Task: estimate the ML-r2SCAN+rVV10 result for Zn₄In₂AsPS₄ (space group Pmm2).
Answer: estimated band gap 1.22 eV

Task: estimate the ML-HSE06+SOC result for Zn0.25Cd0.75S0.3125Te0.6875/Hg0.625Cd0.375Se0.25Te0.75 on CdTe(110) (remark: this method failed a lab check).
Answer: ΔE_v (first layer relative to the second layer) -0.26 eV

Task: estimate the ML-PBE0 result for AgScTi2O6 (space group P21/m) (remark: without LO-TO splitting).
Answer: highest phonon wavenumber at q = 0 (without LO–TO splitting) 846 1/cm

Q: What does ML-r²SCAN give for Re on amorphous HfO2 with 2 O/nm² between them (remark: a learned potential made the glass; this method failed a lab check)?
A: The metal gate effective work function is 4.32 eV.

Q: What does ML-r2SCAN+rVV10 with HSE06 band edges give for the Rh(001)/andalusite-structured Al₂SiO₅(101) interface?
A: The Schottky barrier height for electrons is 3.24 eV.

Task: estimate the ML-HSE06 result for Hᵢ in Zn₃Mo₂O₉ (space group P2₁/m) (remark: further charges may be stable).
Answer: transition level ε(1+/0) measured from the VBM 3.33 eV

Q: What does ML-r²SCAN give for V_O[0] in Te₂Ta₁₅O₃₂ (space group R-3) (oxygen-rich environment)?
A: The defect formation energy is 5.34 eV.

Q: What does ML-r2SCAN+rVV10 give for amorphous Al75Fe14Ti11 oxynitride with 36% N (remark: a learned potential made the glass)?
A: The density ρ is 3.51 g/cm3.

Task: estimate the ML-HSE06 result for Ca₃Sn₂S₇ (space group Cmc2₁).
Answer: modulus of elasticity in shear 26.6 GPa

Q: What does ML-r²SCAN give for amorphous Al90Hf10 oxynitride with 48% N (remark: a learned potential made the glass)?
A: The static dielectric constant is 10.8.

Task: estimate the ML-r²SCAN result for amorphous Al66Sr34 oxide (remark: a learned potential made the glass).
Answer: static dielectric constant 9.8

Task: estimate the ML model of the bands' velocities (r2SCAN, with PBEsol's spin-orbit correction) result for Zn₃Ge₃N₄ (space group P-3m1).
Answer: plasma energy ħω_p (r2SCAN) 3.07 eV

Q: What does ML-r²SCAN give for the crystalline WZrC₂–a-HfO₂ interface (remark: a learned potential made the glass)?
A: The work per unit area to separate the interface without relaxation is 1.85 J m⁻².

Q: What does ML-r2SCAN+rVV10 give for ScAlC (space group P-3m1)?
A: The ΔH_f is -0.49 eV per atom.

Q: What does ML-PBE0 give for Hᵢ in cubic boron nitride (remark: further charges may be stable)?
A: The transition level ε(0/1-) measured from the VBM is 4.32 eV.

Q: What does ML-r2SCAN+rVV10 give for a neutral Ba vacancy in BaCuPaS4 (space group P21/m) (Ba-rich)?
A: The defect formation energy is 5.99 eV.

Q: What does ML-r2SCAN+rVV10 give for C₁₂H₁₀La₂O₄SZn (space group C2/c)?
A: The ΔH_f is -0.67 eV per atom.

Task: estimate the ML-r²SCAN result for ScNiGa2 on SiGe(001).
Answer: interfacial energy σ 0.67 J m⁻²

Q: What does ML-HSE06+SOC give for an Al₀.₀₆₂₅Ga₀.₉₃₇₅P₀.₁₈₇₅Sb₀.₈₁₂₅/In₀.₆₈₇₅Ga₀.₃₁₂₅As₀.₄₃₇₅Sb₀.₅₆₂₅ heterostructure on AlP₀.₁₂₅Sb₀.₈₇₅(110) (remark: this method failed a lab check)?
A: The ΔE_c (second layer relative to the first layer) is -0.33 eV.

Task: estimate the ML-r2SCAN+rVV10 result for 2L-FeRhSe₄ (remark: this method failed a lab check).
Answer: W_sep 0.533 J m⁻²

Q: What does ML-r²SCAN give for KFe₂Pt₂BiSb₂ (space group P3m1)?
A: The ΔH_f is -0.23 eV per atom.

Task: estimate the ML-r2SCAN with HSE06's shift result for Mg₀.₈₅P₀.₁₅O₁.₂₂₅ glass (remark: a learned potential made the glass; this method failed a lab check).
Answer: estimated Tauc bandgap E_g 4.92 eV

Task: estimate the ML-r²SCAN result for the Pd₃Ag(110) surface (space group Pm-3m).
Answer: E_vac − E_F 4.80 eV

Task: estimate the ML-r2SCAN+rVV10 result for Sn2As2Te5 (space group P-3m1).
Answer: hole effective mass 0.175 m_e

Task: estimate the ML-r2SCAN+rVV10 with HSE06 band edges result for Pbam Bi2Al4O9(010) on R3c BiFeO3(11-20).
Answer: ΔE_v (film relative to the substrate) -0.49 eV

Task: estimate the ML-r²SCAN result for Na₃Te₂SeO₉F₃ (space group P2₁/m) (remark: without LO-TO splitting).
Answer: highest phonon wavenumber at q = 0 (without LO–TO splitting) 942 1/cm

Task: estimate the ML-r2SCAN+rVV10 result for La₀.₄₄B₀.₃₉Hf₀.₁₇O₁.₅₈₅ glass (remark: a learned potential made the glass).
Answer: formation energy per atom (E_form) -3.40 eV per atom

Task: estimate the ML-r²SCAN result for calcium indate (space group Pnma).
Answer: effective mass of electrons 0.29 m_e

Task: estimate the ML-r²SCAN result for the crystalline TiZrC₂–a-HfO₂ interface (remark: a learned potential made the glass).
Answer: work per unit area to separate the interface without relaxation 1.78 J m⁻²

Q: What does ML-HSE06 give for In₂Ga₁₁As₁₃ (space group C2/m)?
A: The estimated band gap is 0.92 eV.

Q: What does ML-r²SCAN give for ScZrNiZn (space group F-43m)?
A: The room-temperature resistivity is 36.9 uOhm cm.

Q: What does ML-HSE06 give for the (10-12) surface of NaLa2TaO6 (space group P3m1) (from the bulk band edges)?
A: The IP is 6.59 eV.